# ML estimates for materials that may not exist (not simulated directly)

ML-r2SCAN+rVV10 gives hexagonal LiPd(10-10) on cubic LaRh₂(111) a contact potential Vc of 1.69 eV. ML-r2SCAN+rVV10 gives hexagonal Hf₅Ge₃(10-10) on tetragonal WS₂(100), lattice match 3 a contact potential Vc of -1.46 eV. ML-r2SCAN+rVV10 gives cubic NbIr₃(111) on cubic Cu(111) a contact potential Vc of 0.43 eV. ML-r2SCAN+rVV10 gives cubic Na(100) on monoclinic CuAl(10-1) a contact potential Vc of -1.79 eV. ML-r2SCAN+rVV10 gives P-3m1 Ag2F(01-11) on Fm-3m ScAs(100) a contact potential Vc of 0.47 eV. ML-r2SCAN+rVV10 predicts that cubic TbMg(100) on cubic BaMoO₃(100) has a contact potential Vc of -0.33 eV. ML-r2SCAN+rVV10 gives I4/mmm Hf3Te2(001) on Pnma Ru2Si(001) a contact potential Vc of -0.56 eV. ML-r2SCAN+rVV10 predicts that cubic LaPt₂(111) on orthorhombic W₂C(111) has a contact potential Vc of -0.69 eV.